Approximate values from a learned model for real and hypothetical materials:

compound; symmetry; system; method; remark; result
Ir5Ga32Ge4; P-4m2; -; ML-r2SCAN+rVV10; -; modulus of elasticity in shear 43.2 GPa
Cs5KZr2O7; P21; (011) surface; ML-r2SCAN; -; specific surface energy 0.30 J/m^2
Ag2HgGeSe2Te2; Pc; -; ML-r2SCAN; -; modulus of elasticity in shear 13.3 GPa
melt-quenched amorphous W59Pd9Si32; -; -; ML-r2SCAN; a learned potential made the glass; mass density 14.12 g/cm^3
SnS2 monolayer supported on Cr(100); -; -; ML-r2SCAN+rVV10 with HSE06 band edges; this method failed a lab check; n-type barrier height 0.75 eV
glassy Ge31Si12As18Te23Se16; -; -; ML-r2SCAN+D3; a learned potential made the glass; estimated band gap (tail states excluded) 1.20 eV
LaCa2S4(103); Immm; -; ML-r2SCAN; -; workfunction 4.92 eV
glassy 45.4La2O3·39.8Ta2O5·14.8HfO2; -; -; ML-r2SCAN+rVV10; a learned potential made the glass; E 89 GPa
β-Al0.5In0.25Ga1.25O3–β-(AlxGa1−x)2O3 (x = 0.375) heterointerface grown on β-Al0.75In0.5Ga0.75O3(010); -; -; an ML model of a dielectric-dependent hybrid + spin-orbit coupling; this method failed a lab check; valence band discontinuity ΔE_v (positive if higher in the first layer) 0.06 eV
Co(0001)/CdF2(110) (fluorite structure); -; -; ML-r2SCAN+rVV10 with HSE06 band edges; -; n-type barrier height 0.65 eV
HfMoAu; C2/m; -; ML-r2SCAN; -; estimated bandgap 0.00 eV
Cs2Pd(N3)4; P21/c; (10-2) surface; ML-r2SCAN; -; specific surface energy 0.11 J/m^2
In11H18BBrO5; P2_1; -; ML-HSE06; -; estimated bandgap 0.65 eV
AgAuGa2Te4(110); I-42m; -; ML-r2SCAN+rVV10; -; workfunction 4.93 eV
IrPt20Mo7Au4; P4/mmm; -; ML-r2SCAN; -; modulus of elasticity in shear 86 GPa
NiWO4(010)/Cu2HgGeS4(001) stack; -; -; ML-r2SCAN+rVV10 with HSE06 band edges; -; valence band discontinuity ΔE_v (positive if higher in the film) -1.96 eV
GaCu2Po3SbPb; P1; -; ML-r2SCAN+rVV10; without LO-TO splitting; highest optical phonon frequency at Γ 202 cm^-1
HfOs(150); Cmcm; -; ML-r2SCAN; -; *CO adsorption energy ΔE from r2SCAN -2.84 eV
Ag3Pt/a-HfO2 gate stack, with 4.5 interfacial O atoms per nm²; -; -; ML-r2SCAN; a learned potential made the glass; work per unit area to separate the interface without relaxation 2.72 J/m^2
amorphous Ge34Zn34Sn32 oxide; -; -; ML-r2SCAN+rVV10; a learned potential made the glass; mass density 5.53 g/cm^3
Ruddlesden-Popper Sr3Mn2O7; -; -; ML-r2SCAN+U and PBEsol+U; -; static dielectric constant κ 30.9
Y2Lu15In5Ge10; R3; -; ML-r2SCAN; -; estimated bandgap 0.00 eV
amorphous As45Sb55; -; -; ML-r2SCAN with HSE06's shift; "a learned potential made the glass; this method failed a lab check"; estimated optical band gap E_g from the Tauc plot 0.35 eV
C2H6BiN9OS; P-1; -; ML-r2SCAN; -; conduction-band effective mass 3.0 m_e